Machine-learning estimates, not calculations

{"formula": "tetragonal FePt(001)/perovskite Ti₃AlN(110) stack", "xc": "ML-estimated r2SCAN+rVV10", "work of separation [J/m²]": 5}